Estimates for ideal, clean interfaces

| Crystal | Method | Remark | W_sep [J m⁻²] |
|---|---|---|---|
| orthorhombic NiGe(001)/tetragonal CuInSe₂(101) interface | ML-predicted r2SCAN+rVV10 | this method failed a lab check: work of separation | 1.08 |
| tetragonal Y₂BiO₂(001)/orthorhombic InI(010) interface | ML-predicted r2SCAN+rVV10 | this method failed a lab check: work of separation | 1.49 |
| TiSi₂(010) (C49 structure) with a Li(110) overlayer | ML-predicted r2SCAN+rVV10 | this method has passed no lab check, and failed one on pairs that react | 1.92 |
| cubic HoTl(100)/tetragonal Gd₂BiO₂(001) interface | ML-predicted r2SCAN+rVV10 | - | 2.96 |
| orthorhombic Ni₂Ge(100)/orthorhombic Nb₅B₆(010) interface | ML-predicted r2SCAN+rVV10 | - | 4.14 |
| trigonal TiTe₂(0001)/cubic Cu₂O(111) interface | ML-predicted r2SCAN+rVV10 | this method failed a lab check: work of separation | 0.81 |
| TaN(10-10) [P-6m2]/hexagonal Re(10-11) interface | ML-predicted r2SCAN+rVV10 | - | 3.4 |
| cubic ScPdSb(100)/cubic DyNiSb(100) interface | ML-predicted r2SCAN+rVV10 | - | 2.64 |
| Pm-3n V3Sn(110) on Cmcm Sr2Ta2O7(010) | ML-predicted r2SCAN+rVV10 | this method failed a lab check: work of separation | 2.13 |
| Li₂O(111) (antifluorite type) with a W(110) overlayer | ML-predicted r2SCAN+rVV10 | this method failed a lab check: a work of adhesion's change between two substrates | 0.5 |
| P63/mcm Y5Ge3(10-10) on P4/mmm BaNb4O6(001) | ML-predicted r2SCAN+rVV10 | - | 2.21 |
| monoclinic MgGeO₃(11-1)/orthorhombic Ca₂GeO₄(100) interface | ML-predicted r2SCAN+rVV10 | - | 1.19 |